# A fitted model's guesses for materials that may not exist

compound	space group	functional	remark	minimum lattice thermal conductivity [W/(m K)]
Y5RuRh4	P4/mmm	ML-r2SCAN	probably metallic, and in good metals electrons carry most of the heat	0.702
CuCr4CdS8	F-43m	ML-r2SCAN	probably metallic, and in good metals electrons carry most of the heat	0.88
La5Ga2Ag3Sn	P-6m2	ML-r2SCAN	probably metallic, and in good metals electrons carry most of the heat	0.413
ScNi2Bi2P2	P-3m1	ML-r2SCAN	probably metallic, and in good metals electrons carry most of the heat	0.539
LiCaGe2	Pnma	ML-r2SCAN	probably metallic, and in good metals electrons carry most of the heat	0.800
K2RbRhF6	Fm-3m	ML-r2SCAN	-	0.618
Ru3PtAl4	I4/mmm	ML-r2SCAN	probably metallic, and in good metals electrons carry most of the heat	1.36
Sc6Ta6Fe3Si8	P2_1/m	ML-r2SCAN	probably metallic, and in good metals electrons carry most of the heat	1.07